Approximate values from a learned model for real and hypothetical materials (not simulated directly):

[ML-r2SCAN] Ti3Hf/amorphous hafnium oxide gate stack, interfacial oxygen 7 nm⁻² (remark: a learned potential made the glass; this method failed a lab check): effective workfunction Φ_eff = 3.57 eV
[ML-r2SCAN] largely disordered AuRu on amorphous HfO2 (remark: a learned potential made the glass; this method failed a lab check): effective workfunction Φ_eff = 4.87 eV
[ML-r2SCAN] largely disordered CdPt/amorphous hafnium oxide gate stack (remark: a learned potential made the glass; this method failed a lab check): effective workfunction Φ_eff = 4.54 eV
[ML-r2SCAN] crystalline NbZrN2/amorphous hafnium silicate gate stack (remark: a learned potential made the glass; this method failed a lab check): effective workfunction Φ_eff = 4.13 eV
[ML-r2SCAN] crystalline NiRh on amorphous HfSiO4 with 2 O/nm² between them (remark: a learned potential made the glass; this method failed a lab check): effective workfunction Φ_eff = 5.37 eV
[ML-r2SCAN] AlCu/amorphous hafnium oxide gate stack (remark: a learned potential made the glass; this method failed a lab check): effective workfunction Φ_eff = 3.57 eV
[ML-r2SCAN] AuOs/amorphous hafnium oxide gate stack (remark: a learned potential made the glass; this method failed a lab check): effective workfunction Φ_eff = 4.66 eV
[ML-r2SCAN] largely disordered LuSi on amorphous ZrO2 (remark: a learned potential made the glass; this method failed a lab check): effective workfunction Φ_eff = 3.58 eV
[ML-r2SCAN] OsSr/amorphous hafnium oxide gate stack (remark: a learned potential made the glass; this method failed a lab check): effective workfunction Φ_eff = 3.30 eV
[ML-r2SCAN] Zn3Au/amorphous alumina gate stack, interfacial oxygen 4.5 nm⁻² (remark: a learned potential made the glass; this method failed a lab check): effective workfunction Φ_eff = 4.94 eV
[ML-r2SCAN] Zr3W on amorphous ZrO2 (remark: a learned potential made the glass; this method failed a lab check): effective workfunction Φ_eff = 3.71 eV
[ML-r2SCAN] crystalline AuNb/amorphous hafnium oxide gate stack (remark: a learned potential made the glass; this method failed a lab check): effective workfunction Φ_eff = 4.05 eV